compound & space group & system & theory & energy of formation [eV] \\
\hline
Ac$_{5}$LaTe$_{8}$ & I$\bar{4}$ & neutral Te vacancy defect (v$_{Te}$), Te-rich & ML-r2SCAN+rVV10 & 4.0 \\